Estimates, from a fitted model

Columns: ML-estimated band gap [eV]; ML-estimated melting point [kelvin]; ML-estimated shear modulus G [GPa]; ML-estimated thermal conductivity [W/m·K]
Bi2Ga3.24B0.76O9 = 3.1, 1300, 47.5, 1.90
KAgSnSe3 = 1.6, 850, 10.4, 0.437
Bi0.6B0.4Te2 = 0.33, 810, 11.6, 0.80
Cu0.98Ni0.02H2S2 = 2.0, 640, 13.3, 1.82
tetragonal Ca2Mg2As1.7P0.3O (space group I4/mmm, No. 139) = 1.7, 1800, 48.1, 2.21
RhBa2F7 = 3.2, 1300, 22.6, 1.41
Y2SiAg2Se6 = 2.0, 1300, 23.7, 0.62
Tb2ScTaO7 = 4.3, 2400, 89, 1.19
TlGdSe2 = 1.6, 1500, 22.5, 0.99
Sn2Se5 = 1.2, 840, 14.8, 1.51
In0.1Al0.9As0.1P0.9 = 2.3, 1900, 44.4, 13.5
RbAgCl2 (space group Cmcm) = 4.1, 700, 7.8, 0.54
Tl3Ta2AsO11 = 3.2, 1300, 36.1, 1.77
Al4SiC3.25N0.75 = 2.3, 2000, 115, 11.8
Sc4Ti(SO)4 = 1.1, 1800, 49.4, 2.65
ScW2HO8 = 4.0, 1400, 43.7, 3.00
LiTe0.1S1.9 = 2.3, 740, 18.3, 1.41
ZnCr1.8In0.2S4 = 1.7, 1700, 40.1, 3.73
MgSeS4 (space group P21/c) = 2.3, 690, 15.5, 1.74
AsPBr2 = 2.3, 380, 6.4, 1.36
tetragonal HfSeO (space group P4/nmm, No. 129) = 2.2, 2100, 61, 4.19
hexagonal Ir0.96Nb0.04S2 (space group P63/mmc, No. 194) = 0.9, 1600, 51, 15.1
CeRbSe4 = 1.6, 1200, 15.1, 0.97
NaCoS2 = 1.0, 1300, 36.1, 4.64